Estimates for ideal, clean interfaces

ML-estimated r²SCAN+rVV10 run on β-Co(110)/CoGa3(001) finished: ideal work of separation (W_sep) = 3.72 J m⁻²
ML-estimated r²SCAN+rVV10 run on NdCd(111)/AcH2(111) finished: ideal work of separation (W_sep) = 1.45 J m⁻²